# Values estimated by a neural network for possibly hypothetical materials (not simulated directly)

Crystal	Symmetry	Method	Remark	Highest phonon wavenumber at q = 0 (without LO–TO splitting) [cm⁻¹]
NaBi3O4At2	Amm2	ML-r2SCAN0	without LO-TO splitting	520
Ti5C4N	Immm	ML-r²SCAN	without LO-TO splitting	724